According to ML-HSE06 + spin-orbit coupling, an Al0.9375Ga0.0625As0.4375Sb0.5625/Al0.5Ga0.5As0.5P0.5 heterostructure, (001) orientation, at the in-plane lattice constant of Al0.5Ga0.5Sb (remark: this method failed a lab check) has an E_v(first layer) - E_v(second layer) of 0.05 eV.